# Machine-learning estimates for real and hypothetical materials (not first-principles results)

When RhGeTe4 in C2/m is calculated with ML-r²SCAN+rVV10, the elastic constant C66 is 19.2 GPa.

We ran ML-r²SCAN on Ca4Hf2PdRh18 in P4mm and found that its elastic constant C66 is 87.2 GPa.

When BaScPd in P4/nmm is calculated with ML-r²SCAN, the elastic constant C66 is 12.1 GPa.

When BaLaPdSi2 in C2/m is calculated with ML-r²SCAN, the elastic constant C66 is 25.8 GPa.

We ran ML-r²SCAN on Ca2BiGaO5 in Cmc21 and found that its elastic constant C66 is 49.2 GPa.

When Y2Ir in I4/mcm is calculated with ML-r²SCAN, the elastic constant C66 is 20.1 GPa.

When Pd3Au2Sn in Cmmm is calculated with ML-r²SCAN, the elastic constant C66 is 32.4 GPa.

When La9Pm3Mg12In12Pt in Immm is calculated with ML-r²SCAN, the elastic constant C66 is 42.3 GPa.

When YMg4Ba2 in Cmmm is calculated with ML-r²SCAN, the elastic constant C66 is 16.7 GPa.

When Ag2ZnHfS4 in Pmn21 is calculated with ML-r²SCAN+rVV10, the elastic constant C66 is 13.2 GPa.

When W2Ru5SiGa2 in P4/mbm is calculated with ML-r²SCAN, the elastic constant C66 is 142.9 GPa.

When KSc2AuSe3O in C2/m is calculated with ML-r²SCAN, the elastic constant C66 is 26.8 GPa.

We ran ML-r²SCAN+rVV10 on Sr5OTe4 in I4 and found that its elastic constant C66 is 27.4 GPa.

When IrAuZn in P21/m is calculated with ML-r²SCAN, the elastic constant C66 is 53.2 GPa.

We ran ML-r²SCAN on Ti6MoIr5 in I-4 and found that its elastic constant C66 is 97.2 GPa.

When Sr2Al3Ge in Cm is calculated with ML-r²SCAN, the elastic constant C66 is 37.3 GPa.

We ran ML-r²SCAN+rVV10 on LaBeCuN3 in Cmcm and found that its elastic constant C66 is 53.9 GPa.

We ran ML-r²SCAN on CaPdGe6 in P4/mmm and found that its elastic constant C66 is 18.2 GPa.

We ran ML-r²SCAN on Ti2Se5 in Cmcm and found that its elastic constant C66 is 15.3 GPa.

When As10H18SiN2Os8 in P21/c is calculated with ML-r²SCAN+rVV10, the elastic constant C66 is 53.6 GPa.

We ran ML-r²SCAN+rVV10 on Ag2In2GeSe6 in Cc and found that its elastic constant C66 is 16.1 GPa.

When La7Si19SnSb14 in Pmm2 is calculated with ML-r²SCAN, the elastic constant C66 is 46.6 GPa.

When Ti12Fe2IrRh in P4/mmm is calculated with ML-r²SCAN, the elastic constant C66 is 56.3 GPa.

We ran ML-r²SCAN on Sr3Al2SnGe in Imm2 and found that its elastic constant C66 is 35.1 GPa.